Estimated by a model fitted to DFT

bixbyite In2O3 in Ia-3, Sr_In-W_In pair / ML-predicted HSE06 / neutral-state association energy: 3.32 eV
rhombohedral LaAlO3, Re at a site normally held by Al immediately neighbouring the Cd-on-Al substitution / estimated HSE06 / fixed-charge binding energy (q = +4): 0.09 eV
orthorhombic Si2N2O, Hf-on-Si substitution and Te at a site normally held by N side by side / surrogate HSE06 / binding energy for Hf_Si(0) + Te_N(+1) → Hf_Si–Te_N(+1): 0.49 eV
4H-SiC, complex of the Pd-on-C substitution and the Ga-on-Si substitution at nearest-neighbour separation / estimated HSE06 / energy lowering upon pairing, Ga_Si(-1) + Pd_C(+1) → Ga_Si–Pd_C(0): 1.07 eV
monoclinic gallium sesquioxide, oxygen interstitial next to the vanadium interstitial / ML-estimated HSE06 hybrid DFT / association energy (> 0 is attractive) for neutral defects: 3.15 eV
beta-Si3N4 in P63/m, As_Si-O_N pair / estimated HSE06 / binding energy, neutral complex from neutral partners: 3.82 eV
bromellite (beryllium oxide), complex formed by a lithium dopant on a beryllium site and vanadium in an interstitial position / ML-HSE06 / pair binding energy for Fermi energy at mid-gap (positive if bound): 1.68 eV
InGaZnO4 in P2/m, Ta on Zn's site next to interstitial Fe, an ordered alloy / ML-predicted HSE06 / binding energy of the neutral pair: 0.25 eV
C in Fd-3m, extra, interstitial H atom next to a K interstitial / ML-estimated HSE06 / binding energy for all-neutral constituents: 3.41 eV
germanium, O_Ge-Sb_Ge pair / ML-predicted HSE06 / binding energy of the neutral pair: 1.25 eV
zinc-blende ZnSe, Co at an interstitial site with Li substituting for Zn as its nearest neighbour / surrogate HSE06 / binding energy for Li_Zn(-1) + Co_i(+1) → Li_Zn–Co_i(0): 0.66 eV
α-quartz SiO2, Sc substituting for Si next to a Te_O substitution / ML-HSE06 / binding energy (positive if they attract) (Sc_Si(+1) + Te_O(+2) → Sc_Si–Te_O(+3)): 4.94 eV